interface between crystalline AgTi and a-HfO$_{2}$, with 2 O/nm² at the interface
functional: ML-DFT-r2SCAN
remark: a learned potential made the glass
unrelaxed W$_{sep}$: 3.3 J/m^2